Estimated by a model fitted to DFT

{"formula": "Gd3NbO7(010)/BaGeF6(10-10) stack", "xc": "surrogate r²SCAN+rVV10", "work of separation (WoS) [J m-2]": 1.1}
{"formula": "CsO(011)/CaZnF4(101) stack", "xc": "surrogate r²SCAN+rVV10", "work of separation (WoS) [J m-2]": 0.6}
{"formula": "Mn2Au(110)/HoRh(110) stack", "xc": "surrogate r²SCAN+rVV10", "work of separation (WoS) [J m-2]": 2.6}
{"formula": "AgAlS2(101)/Cu3PSe4(010) stack", "xc": "surrogate r²SCAN+rVV10", "work of separation (WoS) [J m-2]": 0.4}
{"formula": "AlTaO4(010)/Ca4Sb2O(001) stack", "xc": "surrogate r²SCAN+rVV10", "work of separation (WoS) [J m-2]": 1.5}
{"formula": "Cmcm V2B3(010) on Fm-3m ErAs(100)", "xc": "surrogate r²SCAN+rVV10", "work of separation (WoS) [J m-2]": 3.1}
{"formula": "PdSi(011)/Rh(111) stack", "xc": "surrogate r²SCAN+rVV10", "work of separation (WoS) [J m-2]": 3.9}
{"formula": "ζ-Fe2N-structured Mo2C(110)–La(111) interface", "xc": "surrogate r²SCAN+rVV10", "remark": "this method has passed no lab check, and failed one on pairs that react", "interfacial cleavage energy [J m-2]": 3.3}
{"formula": "Pnma PtSi(011) on Pm-3n V3Si(111)", "xc": "surrogate r²SCAN+rVV10", "work of separation (WoS) [J m-2]": 4.4}
{"formula": "Au(110)/TiO(201) stack", "xc": "surrogate r²SCAN+rVV10", "work of separation (WoS) [J m-2]": 2.7}
{"formula": "Pnma Co2Si(100) on P213 PdGa(110)", "xc": "surrogate r²SCAN+rVV10", "work of separation (WoS) [J m-2]": 3.7}
{"formula": "bcc W(110)/cubic CdSe(100) stack", "xc": "surrogate r²SCAN+rVV10", "remark": "this method failed a lab check: work of separation", "work of separation (WoS) [J m-2]": 2.3}
{"formula": "fluorite-structured CeO2(110)–Cu(111) interface", "xc": "surrogate r²SCAN+rVV10", "remark": "this method failed a lab check: a work of adhesion's change between two substrates", "interfacial cleavage energy [J m-2]": 1.2}
{"formula": "ScGe(010)/NbTe2(20-1) stack", "xc": "surrogate r²SCAN+rVV10", "work of separation (WoS) [J m-2]": 1.2}
{"formula": "LiI(110)/InVO4(010) stack", "xc": "surrogate r²SCAN+rVV10", "work of separation (WoS) [J m-2]": 1.1}
{"formula": "InBr(010)/tetragonal BaTiO3(100) stack", "xc": "surrogate r²SCAN+rVV10", "work of separation (WoS) [J m-2]": 0.6}
{"formula": "Fm-3m Pt(111) on Fd-3m LiGa(110)", "xc": "surrogate r²SCAN+rVV10", "work of separation (WoS) [J m-2]": 3.5}
{"formula": "P63mc MoN(11-20) on I41/amd Mo2N(101)", "xc": "surrogate r²SCAN+rVV10", "work of separation (WoS) [J m-2]": 4.6}
{"formula": "I4/mmm TiH2(112) on P4/mmm NbRu(101)", "xc": "surrogate r²SCAN+rVV10", "work of separation (WoS) [J m-2]": 4}
{"formula": "VFeSb(110)/BaHfN2(001) stack", "xc": "surrogate r²SCAN+rVV10", "work of separation (WoS) [J m-2]": 0.8}
{"formula": "C2/m NbAs2(20-1) on Fm-3m Co2MnGa(110)", "xc": "surrogate r²SCAN+rVV10", "work of separation (WoS) [J m-2]": 2.7}
{"formula": "PdSb2(110)/RuSb2(010) stack", "xc": "surrogate r²SCAN+rVV10", "remark": "this method failed a lab check: work of separation", "work of separation (WoS) [J m-2]": 1.6}
{"formula": "Pm-3m ScAl3(110) on R-3m RbYS2(10-14)", "xc": "surrogate r²SCAN+rVV10", "remark": "this method failed a lab check: work of separation", "work of separation (WoS) [J m-2]": 0.8}
{"formula": "TiAl(101) on Si-ended V3Si(111) (A15 structure)", "xc": "surrogate r²SCAN+rVV10", "remark": "this method has passed no lab check, and failed one on pairs that react", "interfacial cleavage energy [J m-2]": 3.5}